These calculated values have been blurred a little, so none is exact

monoclinic HfO2, interstitial O atom next to Nb occupying one Hf site by approximate HSE06 → binding energy (positive if they attract) (between neutral defects) 0.94 eV
α-Al2O3, 1NN complex of substitutional La on the Al site with an interstitial Cu atom by approximate HSE06 (remark: the host may rearrange around La_Al–Cu_i(-1); the host may rearrange around Cu_i(-1)) → fixed-charge binding energy (q = -1) 0.71 eV